These calculated values have been blurred a little, so none is exact

| Crystal | Symmetry | Case | Theory | Remark | Result |
|---|---|---|---|---|---|
| β-gallia | C2/m, #12 | complex of substitutional magnesium on the gallium site and substitutional zinc on the gallium site | approximate HSE06 | - | E_b for Mg_{Ga}⁰ + Zn_{Ga}⁰ ⇌ (Mg_{Ga}-Zn_{Ga})⁰ (positive means attraction) 0.45 eV |
| 4H-carborundum | - | complex of substitutional titanium on the silicon site and nitrogen in an interstitial position | approximate HSE06 | Ti_Si–N_i can rearrange into a lower defect; N_i can rearrange into a lower defect | E_b for Ti_{Si}⁰ + Nᵢ⁻¹ ⇌ (Ti_{Si}-Nᵢ)⁻¹ (positive means attraction) 1.6 eV |
| wurtzite aluminium nitride | P6₃mc, #186 | complex of substitutional zirconium on the aluminum site and the aluminum vacancy | approximate HSE06 | v_Al can rearrange into a lower defect | E_b for neutral pair from neutral constituents (positive means attraction) 3.52 eV |
| monoclinic zirconium oxide | - | complex of substitutional fluorine on the oxygen site and substitutional nitrogen on the oxygen site | approximate HSE06 | - | ε(0/-1) − E_v 5.7 eV |
| α-aluminium oxide | R-3c, #167 | complex of substitutional magnesium on the aluminum site and copper in an interstitial position | approximate HSE06 | Mg_Al–Cu_i can rearrange into a lower defect | E_b for Mg_{Al}⁻¹ + Cuᵢ⁺² ⇌ (Mg_{Al}-Cuᵢ)⁺¹ (positive means attraction) 0.97 eV |
| zinc-blende gallium(III) arsenide | - | complex of gallium on the arsenic site and substitutional sulfur on the arsenic site | approximate HSE06 | - | E_b for p-type limit, E_F = E_v (positive means attraction) -0.1 eV |
| alpha-quartz silicon dioxide | - | complex of substitutional sulfur on the oxygen site and fluorine in an interstitial position | approximate HSE06 | F_i can rearrange into a lower defect | E_b for S_{O}⁰ + Fᵢ⁻¹ ⇌ (S_{O}-Fᵢ)⁻¹ (positive means attraction) 0.16 eV |
| monoclinic hafnium dioxide | - | complex of substitutional silicon on the hafnium site and substitutional tungsten on the hafnium site | approximate HSE06 | some electrons of Si_Hf–W_Hf(-3) may be the host's own | ε(-3/-4) − E_v 5.77 eV |